LiS3Ta in #63, missing Ta atom (V_Ta), optimal growth conditions for forming the defect | ML-r2SCAN with HSE06 band edges (remark: further charges may be stable) | formation energy with the Fermi level at midgap: 2.62 eV
As2CaMg2 in #164, Se substitutional on As (Se_As), optimal growth conditions for forming the defect | ML-r2SCAN with HSE06 band edges (remark: further charges may be stable) | formation energy with the Fermi level at midgap: 0.13 eV